Compound & Space group & Case & Functional & Remark & Result \\
\hline
Mo(Rh) alloy at 650 K & - & - & ML-DFT-r2SCAN & - & Gibbs free energy of grain boundary segregation -1.24 eV \\
cubic TiRu (110)/TiO$_2$ (110) (P4$_2$/mnm) Schottky contact & - & - & ML-r2SCAN+rVV10 with HSE06 band edges & this method failed a lab check & electron barrier height 0.37 eV \\
triclinic In$_5$La$_4$Mn$_3$Nb(010) slab & P$\bar{1}$, no. 2 & - & ML-DFT-r2SCAN & - & H$_2$O adsorption energy using the regularized-restored SCAN (r²SCAN) functional -0.83 eV \\
amorphous Te46Se54 & - & - & ML-r2SCAN+rVV10 & a learned potential made the glass & density ρ 5.09 g cm⁻³ \\
monoclinic BiCaGa$_2$O$_8$ & C2, no. 5 & - & ML-r2SCAN+U & - & hole mass 7.3 mₑ \\
hexagonal Au$_2$La & P6/mmm, no. 191 & V$_{La}^{0}$, La-rich regime & ML-DFT-r2SCAN & - & E$_{form}$ 3.52 eV \\
Ir & Fm-3m & dilute Ru solute & ML-DFT-r2SCAN & - & solution energy relative to the elemental solute -0.16 eV \\
GaN–In$_{0.125}$Al$_{0.5625}$Ga$_{0.3125}$N heterointerface, (0001) orientation, at the in-plane lattice constant of ZnO & - & - & ML-HSE06 + SOC & this method failed a lab check & CBO (In$_{0.125}$Al$_{0.5625}$Ga$_{0.3125}$N relative to GaN) 0.29 eV \\
trigonal CrIrLaO$_6$ & P$\bar{3}$1c, no. 163 & - & ML-r2SCAN+U & - & total (electronic + ionic) dielectric constant 25.3 \\
triclinic Ga$_2$Rb$_6$Se$_9$V(122) slab & P$\bar{1}$, no. 2 & from the bulk band edges & ML-DFT-HSE06 & - & ionisation energy 4.57 eV \\
tetragonal As$_5$BO$_{20}$Pb$_6$ & P$\bar{4}$, no. 81 & V$_{O}^{0}$, O-rich regime & ML-DFT-r2SCAN & - & E$_{form}$ 1.96 eV \\
Ga$_{0.75}$Al$_{0.25}$N–Al$_{0.875}$In$_{0.125}$N heterointerface, (10$\bar{1}$0) orientation, at the in-plane lattice constant of GaN & - & - & ML-HSE06 + SOC & this method failed a lab check & VBO (Al$_{0.25}$Ga$_{0.75}$N relative to In$_{0.125}$Al$_{0.875}$N) 0.27 eV \\